Estimates for ideal, clean interfaces

formula, theory, remark, interfacial work of separation [J/m^2]
Fm-3m VN(100) on Fdd2 PtF4(100), estimated r2SCAN+rVV10, this method failed a lab check: work of separation, 2.7
V8N (100) [P4_2/mnm] on CaTi2O4 (021) [Cmcm], estimated r2SCAN+rVV10, -, 3.6
P-6m2 MoP(10-10) on P63/mmc Nb2AlC(0001), estimated r2SCAN+rVV10, -, 4.7
NiSi (111) [Pnma] on Pb (111) [Fm-3m], estimated r2SCAN+rVV10, -, 2.1
ZrC (100) [Fm-3m] on Hf2Si (211) [I4/mcm], estimated r2SCAN+rVV10, -, 2.7
C2/m In2Ge2O7(010) on Fm-3m Na2Te(111), estimated r2SCAN+rVV10, -, 1.3
NbRu (110) [P4/mmm] on W (100) [Im-3m], estimated r2SCAN+rVV10, -, 5.8
KHoS2 (10-14) [R-3m] on ThO2 (110) [Fm-3m], estimated r2SCAN+rVV10, -, 1.2
Na3OCl (110) [Pm-3m] on HfO2 (101) [P4_2/nmc], estimated r2SCAN+rVV10, -, 0.5
Fm-3m NiSi2(111) on Cmcm ScGe(010), estimated r2SCAN+rVV10, -, 2
Ru2Si (010) [Pnma] on RbTbSe2 (10-14) [R-3m], estimated r2SCAN+rVV10, this method failed a lab check: work of separation, 1.3
NbB (111) [Cmcm] on Ba3V2O8 (01-15) [R-3m], estimated r2SCAN+rVV10, this method failed a lab check: work of separation, 1.4
YPt3 (111) [Pm-3m] on Ta2Si (112) [I4/mcm], estimated r2SCAN+rVV10, -, 4.1
MoS2 (0001) [R3m] on KZnF3 (110) [Pm-3m], estimated r2SCAN+rVV10, -, 0.3
Nb3Sn (100) [Pm-3n] on MgSc2S4 (100) [Fd-3m], estimated r2SCAN+rVV10, this method failed a lab check: work of separation, 2.3
InSe (0001) [P6_3/mmc] on CdCl2 (0001) [R-3m], estimated r2SCAN+rVV10, -, 0.2
NaLuS2 (0001) [R-3m] on BAs (111)A [F-43m], estimated r2SCAN+rVV10, -, 0.3
HfC (100) [Fm-3m] on BaMg2Sb2 (10-11) [P-3m1], estimated r2SCAN+rVV10, this method failed a lab check: work of separation, 0.8
TiSi (110) [Pnma] on Zn2SnO4 (100) [Imma] [spinel (110)], estimated r2SCAN+rVV10, this method failed a lab check: work of separation, 2
Cu (111) [Fm-3m] on PbSb2O6 (11-20) [P-31m], estimated r2SCAN+rVV10, this method failed a lab check: work of separation, 1.4
Mo (110) bonded to rhombohedral perovskite-structured LaAlO3 (11−20), estimated r2SCAN+rVV10, this method failed a lab check: a work of adhesion's change between two substrates, 1.9
YAg (111) [Pm-3m] on MgAu (111) [Pm-3m], estimated r2SCAN+rVV10, -, 2.6
NiB (111) [Cmcm] on YSi2 (001) [I4_1/amd], estimated r2SCAN+rVV10, -, 2.2
ZnGa2O4 (100) [Fd-3m] on BaTiO3 (010) [Amm2], estimated r2SCAN+rVV10, -, 2